Source of all values: a machine-learned model estimating the named method's output, not calculations or measurements. Some random noise has been added.

Our ML-r2SCAN estimate of the relaxed film-substrate work of separation for TiN(001) on bixbyite-type Y2O3(110) with Cr impurities at 1.0e15 cm⁻² between them (remark: not checked against measurements) is 1.99 J/m².
The ML-HSE06 functional places the binding energy (drop in energy from two distant neutral defects to one neutral pair) for Na at an interstitial site directly beside the C_O substitutional defect in GeO2 (P3121) at 3.0 eV.
In the case of a defect pair in BN (F-43m) with one Ni atom in an interstitial position next to the Hf_B substitutional defect (remark: all defects neutral), the pair binding energy from ML-HSE06 is 1.9 eV.
In the case of the Ir2Si (Co2Si type)/Ge(001) heterointerface hosting interstitial Cl (remark: an idealized interface), the minimum segregation energy (interface minus semiconductor interior, at the most favourable site) from ML-r2SCAN is about -1.8 eV.
If you need the segregation energy (negative when the best interface site is more stable than a site inside the semiconductor) for Cl at an interstitial site at the interface that Si(001) forms with WSi2 (MoSi2 type) (remark: an idealized interface), ML-r2SCAN gives -4.1 eV.
We consider the Ru_i defect in the first coordination shell of a substitutional Ta atom in Si (Fd-3m) (remark: all defects neutral), for which the ML-HSE06 defect-defect binding energy is 1.7 eV.
In the ML-r2SCAN description of Cu(001)/NiSi(011) (MnP structure) with 7.6 N atoms per square nanometre between film and substrate (remark: not checked against measurements), the relaxed interfacial work of separation is 1.8 J/m2.
When the Ag(001)/CuAl2-type Ta2B(101) stack with 9.9 atoms/nm² of P between the layers (remark: this method has passed no lab check, and failed one on pairs that react) is treated with ML-r2SCAN+rVV10, the interfacial work of separation is 1.16 J/m2.
The ML-HSE06 result for the neutral-pair binding energy (positive when the pair is more stable than its separate neutral parts) of one F atom in an interstitial position next to the Ta_i defect in 4H-SiC is about 3.1 eV.
At the ML-HSE06 level, the interstitial binding energy (relative to the existing neutral cluster and a distant neutral interstitial, positive if bound) for a monovacancy with two Se substituted in its first shell in Si with the S interstitial attached is 3.9 eV.
Evaluating the total cluster binding energy for a vacancy whose nearest neighbours include two Mg and two Zn in silicon (remark: all defects neutral) with ML-HSE06 gives 6.2 eV.
System: a pair of adjacent defects in SiGe, ordered as zinc blende (the real alloy is random) comprising one Sb atom in place of a host Ge atom and one Zr atom in place of a host Ge atom; functional: ML-HSE06; neutral-pair binding energy: about 0.6 eV.
ML-HSE06 | a complex of Pt on a host lattice site and the Au_i defect at nearest-neighbour separation in Ge | defect-pair binding energy (all species neutral, positive for attraction) | 1.17 eV
For reference, the ML-HSE06 defect-pair binding energy for a pair of adjacent defects in Si (Fd-3m) comprising P on a host lattice site and substitutional Zn on the Si site (remark: all defects neutral) is 2.0 eV.
For the Sb_O substitutional defect next to Cr occupying one Al site in Al2O3 (R-3c), the neutral-pair binding energy at the ML-HSE06 level of theory is about 0.8 eV.
Using ML-HSE06, we find that the neutral complex binding energy for the O_i defect and a single Zr atom replacing Si in adjacent positions in the silicon lattice is 1.6 eV.
